Surrogate-model predictions

At the estimated HSE06 level, As on O's site next to Ca on Hf's site in monoclinic HfO2 (P21/c) shows an association energy for (As_{O}–Ca_{Hf})^{-} from As_{O}^{+} + Ca_{Hf}^{2-} (energy released on pairing) of 1.06 eV.